Values estimated by a neural network (not simulated directly).

ML-r²SCAN+rVV10 gives Ir(111)/Nb₂O₅(100) (B-type pentoxide structure) (remark: this method failed a lab check) an interface separation energy of 1.16 J/m².
ML-r²SCAN+rVV10 predicts that Ir(001)/BiOCl(001) (matlockite structure) (remark: this method failed a lab check) has an interface separation energy of 0.64 J/m².
ML-r²SCAN+rVV10 predicts that Au(001)/TiAl-terminated Ti₃AlN(111) (antiperovskite structure) (remark: this method failed a lab check) has an interface separation energy of 4.17 J/m².
ML-r²SCAN+rVV10 predicts that TiAl(101)/Ta-terminated Ta₂AlC(0001) (211 MAX structure) (remark: this method failed a lab check) has an interface separation energy of 4.52 J/m².
ML-r²SCAN+rVV10 gives K(110)/KCl(110) (rock salt structure) (remark: this method failed a lab check) an interface separation energy of 0.19 J/m².
ML-r²SCAN+rVV10 gives Ru(0001)/Li₃PO₄(010) (lithiophosphate structure) (remark: this method failed a lab check) an interface separation energy of 0.78 J/m².
ML-r²SCAN+rVV10 predicts that RuAl(110) on MoN-ended MoN(11−20) (δ-MoN structure) (remark: this method failed a lab check) has an interface separation energy of 3.83 J/m².
ML-r²SCAN+rVV10 gives Nb(110)/Y₂O₃(110) (bixbyite structure) (remark: this method failed a lab check) an interface separation energy of 1.57 J/m².
ML-r²SCAN+rVV10 gives RuAl(110)/Ti-terminated Ti₃AlC₂(0001) (312 MAX structure) (remark: this method failed a lab check) an interface separation energy of 4.98 J/m².
ML-r²SCAN+rVV10 predicts that Pb(001)/MoN(0001) (δ-MoN structure) (remark: this method failed a lab check) has an interface separation energy of 1.34 J/m².
ML-r²SCAN+rVV10 predicts that Re(0001)/S-terminated Ti₂SC(0001) (211 MAX structure) (remark: this method failed a lab check) has an interface separation energy of 2.68 J/m².
ML-r²SCAN+rVV10 gives Os(0001)/CaCO₃(101̄4) (calcite structure) (remark: this method failed a lab check) an interface separation energy of 0.81 J/m².
ML-r²SCAN+rVV10 gives Cu(111) on YTaO4(010) (M′-fergusonite structure) (remark: this method failed a lab check) an interface separation energy of 0.63 J/m².
ML-r²SCAN+rVV10 gives Ag(001) on Ti-ended TiB2(0001) (aluminium diboride structure) (remark: this method failed a lab check) an interface separation energy of 3.33 J/m².
ML-r²SCAN+rVV10 predicts that Ag(111) on WSi-ended W5Si3(110) (W5Si3 structure) (remark: this method failed a lab check) has an interface separation energy of 2.73 J/m².
ML-r²SCAN+rVV10 gives Sc(0001)/Pd₂Si(0001) (Fe2P structure) (remark: this method failed a lab check) an interface separation energy of 3.67 J/m².
ML-r²SCAN+rVV10 gives Sn(100)/Mo₂C(110) (ζ-Fe2N structure) (remark: this method failed a lab check) an interface separation energy of 2.80 J/m².
ML-r²SCAN+rVV10 predicts that Mo(110) on TiSi(001) (FeB structure) (remark: this method failed a lab check) has an interface separation energy of 4.13 J/m².
ML-r²SCAN+rVV10 predicts that Cr(110)/Si₂N₂O(110) (sinoite structure) (remark: this method failed a lab check) has an interface separation energy of 2.50 J/m².
ML-r²SCAN+rVV10 gives Pb(111)/VC(110) (rock salt structure) (remark: this method failed a lab check) an interface separation energy of 2.03 J/m².
ML-r²SCAN+rVV10 gives Ir(001)/CaF₂(111) (fluorite structure) (remark: this method failed a lab check) an interface separation energy of 0.55 J/m².
ML-r²SCAN+rVV10 predicts that Cd(0001) on Hf-ended SrHfO3(010) (orthorhombic perovskite structure) (remark: this method failed a lab check) has an interface separation energy of 0.70 J/m².
ML-r²SCAN+rVV10 gives Al3Sc(111) on ZnO(10−10) (wurtzite structure) (remark: this method failed a lab check) an interface separation energy of 1.80 J/m².
ML-r²SCAN+rVV10 predicts that Bi(0001)/SrO(001) (rock salt structure) (remark: this method failed a lab check) has an interface separation energy of 0.36 J/m².